Estimated by a model fitted to DFT

NbIr3(111)/WN(0001) was studied in ML-estimated r2SCAN+rVV10, where its work of separation equals 7.29 J/m².

Within ML-estimated r2SCAN+rVV10, Na2S5(110)/Rb2Se(110) is found to have a work of separation of 0.55 J/m².

Pm-3m ZrRh3(111) on P63/mmc Ti2GaN(0001) was studied in ML-estimated r2SCAN+rVV10, where its work of separation equals 5.35 J/m².

TiSe2(0001)/AgAlTe2(101) was studied in ML-estimated r2SCAN+rVV10 (remark: this method failed a lab check: work of separation), where its work of separation equals 0.22 J/m².

ZrIr3(111)/BaMg2Sb2(0001) was studied in ML-estimated r2SCAN+rVV10 (remark: this method failed a lab check: work of separation), where its work of separation equals 2.1 J/m².

Within ML-estimated r2SCAN+rVV10, ZrMo2(100)/Mg(10-10) is found to have a work of separation of 2.84 J/m².

V2AlC(0001)/TaN(11-20) [P-6m2] was studied in ML-estimated r2SCAN+rVV10, where its work of separation equals 4.88 J/m².

YRh2(100)/GaP(110) was studied in ML-estimated r2SCAN+rVV10 (remark: this method failed a lab check: work of separation), where its work of separation equals 2.29 J/m².

Ni(100)/Co2Si(001) was studied in ML-estimated r2SCAN+rVV10, where its work of separation equals 4.58 J/m².

SrTiO3(100)/Sr2NI(11-20) was studied in ML-estimated r2SCAN+rVV10, where its work of separation equals 1.41 J/m².

Within ML-estimated r2SCAN+rVV10, YZn(110)/FeNi3(100) is found to have a work of separation of 3.61 J/m².

SnF4(001)/SnO(001) was studied in ML-estimated r2SCAN+rVV10, where its work of separation equals 0.39 J/m².

V2O5(001)/hexagonal GaN(10-10) was studied in ML-estimated r2SCAN+rVV10, where its work of separation equals 0.53 J/m².

Within ML-estimated r2SCAN+rVV10, Ir(110)/AlInP2(112) [zincblende (110)] (remark: this method failed a lab check: work of separation) is found to have a work of separation of 3.26 J/m².

Within ML-estimated r2SCAN+rVV10, NiAs(10-10)/Sr4As2O(001) (remark: this method failed a lab check: work of separation) is found to have a work of separation of 1.27 J/m².

Within ML-estimated r2SCAN+rVV10, VN(100)/TmOI(001) (remark: this method failed a lab check: work of separation) is found to have a work of separation of 0.45 J/m².